Machine-learning estimates, not calculations

According to estimated HSE06, the S_C–Cl_C pair in 4H-SiC has a binding energy E_b (energy cost of separating the pair) for Cl_C^{•} + S_C^{••} ⇌ (Cl_C–S_C)^{•••} of -0.5 eV.
According to surrogate r2SCAN, nitrogen interstitial migration in orthorhombic HfO2 (space group Pca21) (polar orthorhombic, q=-3) has a migration barrier of 1.31 eV.
At the ML-predicted HSE06 level, As on Si's site next to interstitial Na in α-quartz SiO2 (space group P3221) shows a binding energy E_b (energy cost of separating the pair) for As_Si^{×} + Na_i^{•} ⇌ (As_Si–Na_i)^{•} of 0.32 eV.
At the surrogate HSE06 level, As on N's site next to In on Al's site in wurtzite AlN (space group P63mc) (remark: shallow levels aren't counted) shows a (0/+) charge transition level above the VBM of 1.37 eV.
According to estimated r2SCAN, diffusion of germanium-site cadmium via germanium vacancies in cubic Ge (space group Fd-3m) (diamond-cubic, q=0) has a migration barrier of 1.2 eV.
At the surrogate HSE06 level, the Va_N–Mg_B pair in h-BN (remark: shallow levels aren't counted) shows a (−/0) charge transition level above the VBM of 4.35 eV.
According to estimated HSE06, the Na_i–Cu_i pair in tungstenite (WS2) (space group P63/mmc) has a binding energy E_b (energy cost of separating the pair) for neutral defects of 0.75 eV.
At the ML-predicted HSE06 level, S on O's site next to Sr on Ge's site in alpha-quartz GeO2 (space group P3121) shows a binding energy E_b (energy cost of separating the pair) for Fermi level at the conduction band minimum of 0.59 eV.
According to ML-estimated HSE06, the Cd_Ga–Ca_Ga pair in zincblende GaP (space group F-43m) (remark: shallow levels aren't counted) has a (2−/−) charge transition level above the VBM of 0.38 eV.
At the ML-estimated HSE06 level, the S_O–As_O pair in β-Ga2O3 (space group C2/m) (remark: shallow levels aren't counted) shows a (0/+) charge transition level above the VBM of 2.79 eV.
At the ML-predicted r2SCAN level, germanium interstitial migration in hexagonal BeO (space group P63mc) (wurtzite, q=+2) shows a migration barrier of 1.72 eV.
According to ML-predicted HSE06, B on Si's site next to Bi on Ge's site in zinc-blende SiGe (space group F-43m) (an ordered alloy) has a binding energy E_b (energy cost of separating the pair) for Fermi level in the middle of the gap of 0.56 eV.
According to ML-HSE06, diffusion of zinc-site iron via zinc vacancies in hexagonal ZnO (space group P63mc) (wurtzite, q=+1) has a migration barrier of 1.51 eV.
At the ML-estimated HSE06 level, Ag on Si's site next to a vacancy of Si in diamond cubic Si (space group Fd-3m) shows a binding energy E_b (energy cost of separating the pair) for neutral defects of 3.02 eV.
At the ML-r2SCAN level, cobalt interstitial migration in cubic CaF2 (space group Fm-3m) (fluorite-type, q=0) shows a migration barrier of 1.16 eV.
At the estimated HSE06 level, the F_i–B_Zr pair in monoclinic ZrO2 (space group P21/c) shows a binding energy E_b (energy cost of separating the pair) for Fermi level at the host's own trapped hole's level of 0.61 eV.
According to surrogate HSE06, the Mn_i–Al_B pair in zincblende BAs (remark: shallow levels aren't counted) has a (0/+) charge transition level above the VBM of 1.29 eV.
At the surrogate HSE06 level, the Be_i–Ti_Ga pair in CuAu-I ordered In0.5Ga0.5As (space group P-4m2) (an ordered alloy) shows a binding energy E_b (energy cost of separating the pair) for Fermi level at the valence band maximum of -0.62 eV.
According to ML-predicted HSE06, Cl on O's site next to interstitial Fe in anatase TiO2 (space group I41/amd) has a binding energy E_b (energy cost of separating the pair) for Cl_O^{•••} + Fe_i^{•••} ⇌ (Cl_O–Fe_i)^{••••••} of -0.88 eV.
At the ML-HSE06 level, the O_i–Ga_Zr pair in monoclinic ordered Hf0.5Zr0.5O2 (space group Pc) (an ordered alloy) shows a binding energy E_b (energy cost of separating the pair) for neutral defects of 0.81 eV.
According to estimated HSE06, the Ni_i–Ge_Ga pair in alpha-GaN has a binding energy E_b (energy cost of separating the pair) for neutral defects of 0.04 eV.
At the ML-HSE06 level, the Zr_La–La_O pair in rhombohedral LaAlO3 (space group R-3c) (remark: shallow levels aren't counted) shows a (0/+) charge transition level above the VBM of 4.53 eV.
According to ML-HSE06, Hf on Cd's site next to In on Cd's site in zinc-blende CdTe (space group F-43m) has a binding energy E_b (energy cost of separating the pair) for Hf_Cd^{••} + In_Cd^{•} ⇌ (Hf_Cd–In_Cd)^{•••} of -0.47 eV.
According to estimated HSE06, the K_W–Ge_W pair in 2H-WSe2 (remark: shallow levels aren't counted) has a (3−/2−) charge transition level below the CBM of 0.29 eV.
At the ML-estimated HSE06 level, the Y_Hf–Ge_Hf pair in zircon-type HfSiO4 shows a binding energy E_b (energy cost of separating the pair) for neutral defects of 0.51 eV.
At the ML-predicted HSE06 level, the Sn_Ti–P_Ti pair in tetragonal SrTiO3 (space group I4/mcm) shows a binding energy E_b (energy cost of separating the pair) for P_Ti′ + Sn_Ti^{×} ⇌ (P_Ti–Sn_Ti)′ of -0.07 eV.
At the ML-predicted HSE06 level, the S_O–Ge_Mg pair in rocksalt MgO (remark: shallow levels aren't counted) shows a (2−/−) charge transition level above the VBM of 6 eV.
At the estimated HSE06 level, the H_i–Ca_In pair in bixbyite In2O3 (space group Ia-3) shows a binding energy E_b (energy cost of separating the pair) for Ca_In^{×} + H_i^{•} ⇌ (Ca_In–H_i)^{•} of 0.46 eV.
At the ML-estimated r2SCAN level, manganese interstitial migration in cubic ZnTe (space group F-43m) (zinc-blende, q=+2) shows a migration barrier of 0.68 eV.
According to ML-predicted HSE06, the Be_i–Be_Zn pair in zincblende ZnS (space group F-43m) has a binding energy E_b (energy cost of separating the pair) for Fermi level at the conduction band minimum of 0.58 eV.
At the ML-r2SCAN level, chromium interstitial migration in cubic Cu2O (space group Pn-3m) (cuprite, q=+2) shows a migration barrier of 0.78 eV.
At the ML-estimated HSE06 level, the Na_Si–Ga_Zr pair in tetragonal ZrSiO4 (space group I41/amd) (remark: shallow levels aren't counted) shows a (0/+) charge transition level above the VBM of 0.65 eV.